Compound	Symmetry	Functional	Predicted band gap [eV]
VHg7Bi7P6	R3	ML-HSE06 hybrid DFT	0.0